Rough figures, taken from calculations and perturbed at random.

The approximate r2SCAN result for the energy to transfer the dopant from the AlN interior to the interface of P in place of N at the interface of AlN on GaN(0001) (0.71×10¹⁴ per cm²) is about -1.4 eV.
We report the approximate r2SCAN barrier to long-range migration in three dimensions for interstitial O diffusion in AlN (q=0) as 1.44 eV.
If approximate HSE06 is used for Mg(In)–V(In) in cubic In2O3 (remark: Mg_In–v_In(-4) may not be converged), the resulting ε(3-/4-) − E_v is 2.3 eV.
The approximate HSE06 metastable E_c − ε(-/2-) for W on Hf's site next to Zr on Hf's site in monoclinic HfO2 (P21/c) is -0.2 eV.
For F(N)–S(N) in GaN, the E_b (energy released on pairing) for neutral pair from neutral constituents at the approximate HSE06 level of theory is 1.17 eV.
At the approximate PBE0 level, the E_b (energy released on pairing) for Fe(Ga)[0] + Hf(Ga)[+] → (Fe(Ga)-Hf(Ga))[+] for Fe(Ga)–Hf(Ga) in beta-Ga2O3 (C2/m) is 0.15 eV.
What does approximate HSE06 give for the ε(6+/5+) − E_v of N(O)–H(i) in hexagonal La2O3 (P-3m1) (remark: the host may rearrange around N_O–H_i(+6); N_O–H_i(+6) may not be converged; N_O–H_i(+5) may not be converged)? 1.03 eV.
In approximate HSE06 with spin–orbit coupling, the impurity segregation energy from the bulk associated with B for Si in plane 1 (site 1, with 2 Ti and 3 Si as neighbours) at a contact of amorphous Ti0.50Si0.50 on Si, sample 13 is about -0.35 eV.
Note that the approximate r2SCAN+rVV10 ideal work of separation (unrelaxed) for monolayer Bi2Se3 on Rh(100) (remark: the sheet didn't stay whole) is 3.8 J m-2.
In the approximate r2SCAN description of C(O)–Hf(Zr) in monoclinic ZrO2 (P21/c), the minimum computed energy of the pair at 3.88 Å relative to the pair at its shortest separation (total charge -2) is about -0.1 eV.
As for crystalline Ni3W on amorphous ZrO2 (remark: a learned potential made the glass), the work of separation W_sep without relaxation with approximate r2SCAN comes out at 2.5 J m-2.
Note on La migration by the vacancy mechanism in HfO2 (Pca21, polar orthorhombic, on Hf's site, paired with a vacancy of Hf, charge -5) (remark: The r2SCAN search in 96 sites also met a path whose top is at only about 2.7 eV): energy of the highest-lying transition state in which the impurity atom moves with approximate r2SCAN is 2.76 eV.
With exchange and correlation described by approximate HSE06 (VASP, unrelaxed), the change in electron barrier height (ΔΦ_B,n) for wide model 4 of the a-Ti0.50Si0.50/Si interface with In_Si in plane 1 (site 1, 4 Si in the first shell) is 0.12 eV.
